Machine-learning estimates, not calculations

Q: What does ML-estimated HSE06 give for Fe in an interstitial position paired with a N-on-O substitution in hafnium(IV) oxide in Pca21, orthorhombic?
A: The pairing energy for N_O⁻¹ + Fe_i⁰ -> (N_O-Fe_i)⁻¹ (positive = bound) is 0.28 eV.